Output of a DFT surrogate (not calculations):

When NbFeCu2 (No. 139) is calculated with ML-r²SCAN, the cohesive energy per atom is 4.62 eV atom⁻¹.

When Li2Ge3Br8 (No. 12) is calculated with ML-r2SCAN+SOC, the SOC-induced conduction-band spin splitting is 0.0 meV.

When Ga-site Fe in Ga2Se3 (No. 12) is calculated with ML-r2SCAN with HSE06 band edges (remark: further charges may be stable), the trap depth Ec − Et (0/1-) is 0.97 eV.

We ran ML-r2SCAN+rVV10 on hexagonal BN(0001) on cubic TmAu(110) and found that its shortest distance across the interface is 3.12 angstrom.

We ran ML-r²SCAN on Sr2La6Zn3IrO16 (C2/m) and found that its log-log slope of magnetic moment versus volume is 0.19.

We ran ML-r²SCAN on MgIn3Ni2Ge4Ru (No. 123) and found that its width of the photon-energy range with hyperbolic dispersion is 0.000 eV.

We ran ML-r²SCAN on Na4NpS5 (No. 4) (at a temperature of 300 K) and found that its upper cut-off frequency enclosing 90% of the integrated spectral thermal conductivity κ(ω) is 114 cm⁻¹.

When C4H8O2S2 (No. 14) is calculated with ML-r2SCAN+rVV10, the conduction-band density-of-states effective mass is 3.5 m0.

We ran ML-HSE06 on Zn4CrTe3O16 (No. 166) and found that its optical birefringence is 0.231.

We ran ML-r2SCAN shifted to the HSE06 gap on SrMg2Ti2O7 (No. 44) and found that its predicted absorption edge offset above Eg is 0.720 eV.

When the (001) surface of ScZn2 (Cmcm) is calculated with ML-r²SCAN, the isotropic surface stress f (tensile positive) is 1.21 N/m.

When MnYInSe3 (P21/m) is calculated with ML-r²SCAN, the energy width of the spin-wave spectrum is 43 meV.